Ba2ScInTe5 in Fdd2 by ML-r²SCAN+rVV10 => shear elastic modulus 17.2 GPa
Sc-Ni compound Sc3Ni in Pnma by ML-r²SCAN+rVV10 => shear elastic modulus 26.0 GPa
Sr-Zn-Ga compound SrZnGa2 in P21/m by ML-r2SCAN => shear elastic modulus 35.5 GPa
neptunium scandium protactinium nitride NpSc30PaN16 in P-3m1 by ML-r2SCAN => shear elastic modulus 57 GPa